Machine-learning estimates

We ran ML-r²SCAN on Ba₆Ag₆Po₂SeO₃F₆ (P4mm, No. 99) and found that its elastic constant (C33) is 75 GPa.
We ran ML-r²SCAN on Y₂₀Hf₂Al₁₄RePt₂ (Cmmm, No. 65) and found that its elastic constant (C33) is 108 GPa.
We ran ML-r2SCAN+U on Zr₂NbV₃(CoO₄)₆ (P1, No. 1) and found that its elastic constant (C33) is 206 GPa.
We ran ML-r²SCAN on Mg2Pd3Au (Cmmm) and found that its elastic constant (C33) is 159 GPa.